Formula	Functional	Unrelaxed interfacial cleavage energy [J/m^2]
1L WSi2N4 in contact with hafnium nitride (100)	ML-r²SCAN+rVV10	0.70
1L hafnium diselenide in contact with iridium(110)	ML-r²SCAN+rVV10	1.63